Estimated by a model fitted to DFT

| Crystal | Functional | Remark | Work of separation [J/m²] |
|---|---|---|---|
| hexagonal LaCu$_2$(0001) on rock-salt PaN(111) | surrogate r²SCAN+rVV10 | - | 3.15 |
| tetragonal NbPd$_3$(001) on tetragonal CuGaSe$_2$(101) | surrogate r²SCAN+rVV10 | this method failed a lab check: work of separation | 2.19 |
| cubic ScPt$_3$(110) on tetragonal TiSb$_2$(101) | surrogate r²SCAN+rVV10 | - | 3.25 |
| P63/mmc Ru(10-11) on Fm-3m Ni(111) | surrogate r²SCAN+rVV10 | - | 5.06 |
| LaGaO$_3$(010) covered by La(001) | surrogate r²SCAN+rVV10 | this method failed a lab check: a work of adhesion's change between two substrates | 3.55 |
| trigonal TiSe$_2$(0001) on β-WP$_2$(010) | surrogate r²SCAN+rVV10 | - | 0.32 |
| monoclinic ZrSe$_3$(001) on tetragonal ZnGeAs$_2$(100) | surrogate r²SCAN+rVV10 | - | 0.21 |
| Cmcm ZrSi2(021) on Pm-3m TbZn(111) | surrogate r²SCAN+rVV10 | - | 2.64 |